Estimates for ideal, clean interfaces

{"compound": "PtSn₂ (110) [Fm-3m] with a PtSi (101) [Pnma] overlayer", "method": "estimated r²SCAN+rVV10", "ideal work of separation [J/m²]": 1.95}
{"compound": "Cr (110)/HfSi₂ (111) (C49 structure)", "method": "estimated r²SCAN+rVV10", "remark": "this method has passed no lab check, and failed one on pairs that react", "ideal work of separation [J/m²]": 4.2}
{"compound": "TiTe₂ (0001) [P-3m1] with a Ta₃B₂ (110) [P4/mbm] overlayer", "method": "estimated r²SCAN+rVV10", "ideal work of separation [J/m²]": 1.83}
{"compound": "P42/nmc HfO2(100) on Fm-3m PbF2(111)", "method": "estimated r²SCAN+rVV10", "ideal work of separation [J/m²]": 1.43}
{"compound": "Cr₃C (010) [Pnma] with a Ti₅Al₂C₃ (0001) [R-3m] overlayer", "method": "estimated r²SCAN+rVV10", "ideal work of separation [J/m²]": 5.5}
{"compound": "Mg (0001)/GeO₂ (100) (rutile structure)", "method": "estimated r²SCAN+rVV10", "remark": "this method failed a lab check: a work of adhesion's change between two substrates", "ideal work of separation [J/m²]": 2.12}
{"compound": "Ti₆O (10-10) [P-31c] with a V₃Sn (100) [Pm-3n] overlayer", "method": "estimated r²SCAN+rVV10", "ideal work of separation [J/m²]": 4.27}
{"compound": "BaSiN₂ (010) [Cmce] with a TiRu (100) [Pm-3m] overlayer", "method": "estimated r²SCAN+rVV10", "remark": "this method failed a lab check: work of separation", "ideal work of separation [J/m²]": 1.18}
{"compound": "MnPt (001) [P4/mmm] with a CrB₄ (101) [Pnnm] overlayer", "method": "estimated r²SCAN+rVV10", "ideal work of separation [J/m²]": 3.86}
{"compound": "Pm-3m SrTl(100) on P4/mmm SrNb4O6(001)", "method": "estimated r²SCAN+rVV10", "ideal work of separation [J/m²]": 2.37}
{"compound": "SrZnF₄ (001) [I4₁/a] with a ScGe (010) [Cmcm] overlayer", "method": "estimated r²SCAN+rVV10", "remark": "this method failed a lab check: work of separation", "ideal work of separation [J/m²]": 1.19}
{"compound": "AlGa₃N₄ (010) [Cm] [wurtzite (11-20)] with a Sc₂C (10-10) [P-3m1] overlayer", "method": "estimated r²SCAN+rVV10", "remark": "this method failed a lab check: work of separation", "ideal work of separation [J/m²]": 2.63}
{"compound": "PtSe₂ (0001) [P-3m1] with a ZrSi₂ (001) [Cmcm] overlayer", "method": "estimated r²SCAN+rVV10", "ideal work of separation [J/m²]": 0.84}
{"compound": "Ag₂BaGeS₄ (110) [I-42m] with an AlF₃ (0001) [R-3c] overlayer", "method": "estimated r²SCAN+rVV10", "ideal work of separation [J/m²]": 0.82}
{"compound": "Ba₂SnO₄ (001) [I4/mmm] with a Nb₄N₅ (100) [I4/m] overlayer", "method": "estimated r²SCAN+rVV10", "remark": "this method failed a lab check: work of separation", "ideal work of separation [J/m²]": 1.39}
{"compound": "CrSb (0001) [P6₃/mmc] with a TaSb₂ (20-1) [C2/m] overlayer", "method": "estimated r²SCAN+rVV10", "ideal work of separation [J/m²]": 1.93}